Machine-learning estimates, not calculations

Compound; Symmetry; Case; Theory; Remark; Result
c-BAs; -; complex formed by a gallium atom occupying an arsenic lattice site and a lithium atom occupying a boron lattice site (GaAs–LiB); surrogate hybrid DFT (HSE06); shallow levels aren't counted; (-/2-) charge transition level below the CBM 0.77 eV
wurtzite ZnO; P63mc; Li on Zn's site next to P on O's site; ML-estimated hybrid DFT (HSE06); shallow levels aren't counted; (2+/0) charge transition level above the VBM 1.1 eV
diamond cubic Si; -; complex formed by a substitutional beryllium atom and vanadium at an interstitial site; surrogate hybrid DFT (HSE06); -; binding energy Eb (Fermi level at the conduction band minimum, energy cost of separating the pair) 1.16 eV
3C-SiC; F4̄3m; complex formed by a gallium atom occupying a silicon lattice site and a hafnium atom occupying a silicon lattice site (GaSi–HfSi); surrogate hybrid DFT (HSE06); shallow levels aren't counted; (0/-) charge transition level above the VBM 0.27 eV
monoclinic ZrO2; P21/c; Fe on Zr's site next to a vacancy of Zr; surrogate hybrid DFT (HSE06); -; binding energy Eb (Fe(Zr)⁻ + Va(Zr)⁰ -> (Fe(Zr)-Va(Zr))⁻, energy cost of separating the pair) 0.44 eV
cubic InP; F4̄3m; complex formed by a tantalum atom occupying an indium lattice site and a vacant phosphorus site (TaIn–VP); estimated hybrid DFT (HSE06); -; binding energy Eb (neutral defects, energy cost of separating the pair) 1.26 eV
monoclinic HfZrO₄; Pc; complex formed by a magnesium atom occupying a zirconium lattice site and a titanium atom occupying a hafnium lattice site (MgZr–TiHf), ordered alloy; ML-predicted hybrid DFT (HSE06); shallow levels aren't counted; (3-/4-) charge transition level above the VBM 5.41 eV
c-In₂O₃; -; complex formed by a gallium atom occupying an indium lattice site and manganese at an interstitial site (Ga(In)–Mnᵢ); surrogate hybrid DFT (HSE06); -; binding energy Eb (neutral defects, energy cost of separating the pair) 0.35 eV
cubic Rh; Fm3̄m; rhodium-vacancy-assisted migration of rhodium-site silver, fcc; surrogate DFT (r2SCAN); -; migration barrier 1.86 eV
m-HfO₂; -; complex formed by an indium atom occupying a hafnium lattice site and nitrogen at an interstitial site (In(Hf)–Nᵢ); ML-hybrid DFT (HSE06); shallow levels aren't counted; (2-/4-) charge transition level above the VBM 3.92 eV
α-quartz SiO₂; P3₂21; complex formed by a germanium atom occupying a silicon lattice site and a scandium atom occupying a silicon lattice site (GeSi–ScSi); surrogate hybrid DFT (HSE06); -; binding energy Eb (Fermi level at the valence band maximum, energy cost of separating the pair) 0.17 eV
romarchite (SnO); -; complex formed by a cadmium atom occupying a tin lattice site and a tin antisite on the oxygen site (CdSn–SnO); estimated hybrid DFT (HSE06); -; binding energy Eb (Cd(Sn)⁰ + Sn(O)²⁺ + h⁺ -> (Cd(Sn)-Sn(O))³⁺, energy cost of separating the pair) 2.61 eV
zinc-blende GaAs; F-43m; interstitial H next to interstitial Ni; ML-estimated hybrid DFT (HSE06); -; binding energy Eb (Fermi level in the middle of the gap, energy cost of separating the pair) 0.39 eV
cubic Y₃Al₅O₁₂; Ia3̄d; diffusion of interstitial arsenic, garnet, 1+ charge state; ML-hybrid DFT (HSE06); -; migration barrier 0.95 eV
corundum (Al₂O₃); -; complex formed by a beryllium atom occupying an aluminum lattice site and a tin atom occupying an aluminum lattice site (BeAl–SnAl); estimated hybrid DFT (HSE06); -; binding energy Eb (neutral defects, energy cost of separating the pair) 5.53 eV
hexagonal La2O3; P-3m1; Lu on La's site next to a vacancy of La; surrogate hybrid DFT (HSE06); -; binding energy Eb (Lu(La)⁰ + Va(La)³⁻ -> (Lu(La)-Va(La))³⁻, energy cost of separating the pair) 0.1 eV